Calculated results with some random noise added

{"compound": "niobium", "space_group": "Im-3m", "system": "niobium-vacancy-assisted migration of niobium-site gold, bcc", "method": "approximate r2SCAN", "E_m (3D) [eV]": 1.38}
{"compound": "CaF2", "space_group": "Fm-3m", "system": "Sn migration by the vacancy mechanism, fluorite-type, on Ca's site, paired with a vacancy of Ca, charge 0", "method": "approximate r2SCAN", "E_m (3D) [eV]": 1.49}